formula & symmetry & theory & formation energy per atom [eV/atom] \\
\hline
Rb6YInTe8 & Pnma & ML-r2SCAN+rVV10 & -1.13 \\
SrMg2As2 & P4/nmm, no. 129 & ML-DFT-r2SCAN & -1.09 \\
In2GeS2 & P-3m1, no. 164 & ML-r2SCAN+rVV10 & -0.48 \\
GaPdSi & F-43m, no. 216 & ML-DFT-r2SCAN & -0.34 \\
Ho5CuAs3 & P63/mcm, no. 193 & ML-DFT-r2SCAN & -1.16 \\
SnScCuO3 & Pnma, no. 62 & ML-DFT-r2SCAN & -2.14 \\
TlBCl4 & P-42c, no. 112 & ML-r2SCAN+rVV10 & -1.22 \\
Dy3Er21CrPt7 & P63/mmc & ML-DFT-r2SCAN & -0.64 \\
Ag2CdSnSeTe3 & Cm & ML-HSE06+D3 & -0.26 \\
Ca2YbGa3NiGe & P4mm, no. 99 & ML-DFT-r2SCAN & -0.60 \\
BeSnF6 & R-3, no. 148 & ML-r2SCAN+U & -3.04 \\
UZrC2 & R-3m, no. 166 & ML-r2SCAN+rVV10 & -0.67 \\